Machine-learning estimates, not calculations

[ML-predicted r2SCAN+rVV10] hexagonal Ni3N(0001) deposited on trigonal ThCu2P2(0001) (remark: this method failed a lab check: work of separation): W_sep = 2.79 J/m²
[ML-predicted r2SCAN+rVV10] Fd-3m TiW(100) [bcc (100)] on P4/nmm PrOCl(001) (remark: this method failed a lab check: work of separation): W_sep = 0.71 J/m²
[ML-predicted r2SCAN+rVV10] cubic Laves phase PrPt2(111) deposited on rhombohedral Al2O3(0001) (remark: this method failed a lab check: work of separation): W_sep = 2.49 J/m²
[ML-predicted r2SCAN+rVV10] cubic ZnS(100) deposited on tetragonal Bi2OS2(001): W_sep = 0.55 J/m²
[ML-predicted r2SCAN+rVV10] Pm-3m LaZn(110) on Ama2 Sr2GeSe4(010) (remark: this method failed a lab check: work of separation): W_sep = 1.23 J/m²
[ML-predicted r2SCAN+rVV10] P63/mmc MnAs(10-11) on P42/mnm RuO2(101): W_sep = 1.84 J/m²
[ML-predicted r2SCAN+rVV10] monoclinic Ga2O3(100) deposited on monoclinic CaGa4O7(100): W_sep = 1.4 J/m²
[ML-predicted r2SCAN+rVV10] Pnnm Ti2Se(110) on Fm-3m Co2MnSi(110): W_sep = 3.35 J/m²
[ML-predicted r2SCAN+rVV10] Ni(111) coating on quartz-structured GeO2(0001) (remark: this method failed a lab check: a work of adhesion's change between two substrates): W_sep = 0.48 J/m²
[ML-predicted r2SCAN+rVV10] tetragonal ZrO2(101) deposited on cubic TbNiSb(110): W_sep = 1.41 J/m²
[ML-predicted r2SCAN+rVV10] rhombohedral As(0001) deposited on D03 LaMg3(100): W_sep = 1.55 J/m²
[ML-predicted r2SCAN+rVV10] rhombohedral MoB2(10-14) deposited on rhombohedral Sb(0001): W_sep = 1.21 J/m²
[ML-predicted r2SCAN+rVV10] P6222 TaGe2(10-11) on P-6m2 WN(0001): W_sep = 4.45 J/m²
[ML-predicted r2SCAN+rVV10] R-3c LaCuO3(01-12) on F-43m ZnS(100) (remark: this method failed a lab check: work of separation): W_sep = 1.41 J/m²
[ML-predicted r2SCAN+rVV10] rhombohedral La4Ti3O12(0001) deposited on rhombohedral LaAlO3(0001): W_sep = 1.71 J/m²
[ML-predicted r2SCAN+rVV10] monoclinic Cu2SiS3(010) deposited on cubic SrS(100): W_sep = 0.48 J/m²
[ML-predicted r2SCAN+rVV10] Pnma BaCO3(101) on P4/nmm BiOBr(001): W_sep = 0.24 J/m²
[ML-predicted r2SCAN+rVV10] P-6m2 WC(10-10) on C2/c Ba2ZnO3(001) (remark: this method failed a lab check: work of separation): W_sep = 1.37 J/m²
[ML-predicted r2SCAN+rVV10] orthorhombic Te2SO7(010) deposited on SiC(110) [F-43m]: W_sep = 1.11 J/m²
[ML-predicted r2SCAN+rVV10] tetragonal BaTe2(112) deposited on orthorhombic Ca2SiO4(100): W_sep = 1.1 J/m²
[ML-predicted r2SCAN+rVV10] C2/c GdNbO4(110) on Fm-3m CaF2(111): W_sep = 0.83 J/m²
[ML-predicted r2SCAN+rVV10] cubic InP(110) deposited on tetragonal KrF2(112): W_sep = 3.84 J/m²
[ML-predicted r2SCAN+rVV10] R-3m CsICl2(12-32) on P63mc PbI2(0001): W_sep = 0.15 J/m²
[ML-predicted r2SCAN+rVV10] Fm-3m LaMg3(100) on Fm-3m Na2Te(110) (remark: this method failed a lab check: work of separation): W_sep = 0.71 J/m²